amorphous Al0.57Hf0.43O1.226N0.326
functional: ML-r²SCAN with HSE06's shift
remark: a learned potential made the glass; this method failed a lab check
estimated Tauc bandgap E_g: 4.4 eV

amorphous Lu52S48 oxynitride with 40% N
functional: ML-r²SCAN with HSE06's shift
remark: a learned potential made the glass; this method failed a lab check
estimated Tauc bandgap E_g: 4.1 eV

amorphous Al68Ti18Zr14 oxide
functional: ML-r²SCAN with HSE06's shift
remark: a learned potential made the glass; this method failed a lab check
estimated Tauc bandgap E_g: 4.4 eV

amorphous 67P2O5–33Al2O3 (mol%)
functional: ML-r²SCAN with HSE06's shift
remark: a learned potential made the glass; this method failed a lab check
estimated Tauc bandgap E_g: 7.4 eV